Q: What does ML-r2SCAN give for AgPtHf (space group P4/nmm)?
A: The predicted band gap is 0.00 eV.

Task: estimate the ML-r2SCAN+rVV10 with HSE06 band edges result for a lithium-for-strontium substitution in Sr6SeS5 (space group C2/m) (remark: further charges may be stable).
Answer: transition level above valence band (0/-1) 0.62 eV

Q: What does ML-HSE06 + SOC give for ZnO/In0.25Ga0.75N on ZnO(10−10) (remark: this method failed a lab check)?
A: The hole barrier from the first layer into the second is -0.16 eV.

Q: What does ML-HSE06, on the structure from r2SCAN+U give for V2NiO6 (space group C2/m)?
A: The electronic permittivity is 5.07.

Q: What does ML-HSE06 + SOC give for the GaAsP (P fraction 0.5625)/GaAsSb (Sb fraction 0.25) heterojunction grown on MgS(001) (remark: this method failed a lab check)?
A: The electron barrier from the first layer into the second is -0.25 eV.

Q: What does ML-r2SCAN with HSE06's shift give for Hf0.8La0.11Al0.09O1.9 glass (remark: a learned potential made the glass; this method failed a lab check)?
A: The predicted Tauc gap is 5.56 eV.

Q: What does ML-r2SCAN+rVV10 give for Pb(001) on GeO2(110) (rutile type) (remark: this method failed a lab check)?
A: The work of separation is 0.84 J/m².

Task: estimate the ML-r2SCAN+D3 result for amorphous Ge24S76 (remark: a learned potential made the glass).
Answer: formation energy -0.18 eV/atom

Task: estimate the ML-r2SCAN result for tantalum containing dissolved calcium at 800 kelvin.
Answer: free energy of segregation to grain boundaries -1.16 eV

Task: estimate the ML-r2SCAN+rVV10 result for P34Si66 glass (remark: a learned potential made the glass).
Answer: density 3.19 g/cm³

Task: estimate the ML-r2SCAN result for TlInSe2 (space group Cc).
Answer: electronic permittivity by r2SCAN 7.96

Task: estimate the ML-r2SCAN+rVV10 with HSE06 band edges result for 1L-Sb2Te3 supported on Ru(11-20) (remark: this method failed a lab check).
Answer: electron barrier -0.09 eV